Estimates for ideal, clean interfaces

According to surrogate r2SCAN+rVV10, Cmcm CaAg(001) on P42/mnm MoO2(100) has a work of separation (WoS) of 1.8 J m-2.